Formula, Symmetry, Method, Result
Ca2ZnGe2, C2/m, "ML-r2SCAN, quasi-harmonic to first order", mean linear thermal expansion at 300 K by r2SCAN 16 10⁻⁶/K
LaMoN, P4/nmm, "ML-r2SCAN, quasi-harmonic to first order", mean linear thermal expansion at 300 K by r2SCAN 7 10⁻⁶/K
InTaO2, P21/c, ML-r²SCAN, mean linear thermal expansion at 300 K 8 ppm/K
La2V5Sb3, P-3m1, "ML-r2SCAN+rVV10, quasi-harmonic to first order", mean linear thermal expansion at 300 K by r2SCAN 11 10⁻⁶/K